Machine-learning estimates, not calculations

Task: estimate the ML-estimated HSE06 result for the nearest-neighbour configuration of the Hf monovacancy and the V_Hf defect in monoclinic HfO2.
Answer: stabilization energy of the pair in v_Hf(-2) + v_Hf(-2) → v_Hf–v_Hf(-4) 1.39 eV

Task: estimate the estimated r2SCAN result for C on interstitial sites [+2] in Ga2O3 [C2/m] (β-phase).
Answer: diffusion barrier 1.14 eV

Task: estimate the ML-HSE06 result for a complex of Zr occupying one O site and substitutional Sc on the Zr site at nearest-neighbour separation in monoclinic ZrO2 (remark: shallow levels aren't counted).
Answer: +3/+1 level below the conduction band minimum 1.91 eV

Task: estimate the ML-predicted r2SCAN result for the +1 state of vacancy-assisted N on C sites (with V_C) in SiC [P63mc] (4H).
Answer: migration enthalpy 4.06 eV

Q: What does ML-predicted HSE06 give for the first-neighbour pair formed by an interstitial Be atom and S substituting for N in α-GaN (remark: shallow levels aren't counted)?
A: The thermodynamic charge transition level (+3/+1) from the valence band is 2.82 eV.